Machine-learning estimates, not calculations

Task: estimate the ML-r2SCAN+rVV10 result for tetragonal Ag2BaGeS4 (001)/cubic KCl (100).
Answer: ideal work of separation (W_sep) 0.26 J/m^2

Q: What does ML-r2SCAN+rVV10 give for tetragonal Nb3B2 (100)/cubic LiGa (110)?
A: The ideal work of separation (W_sep) is 2.57 J/m^2.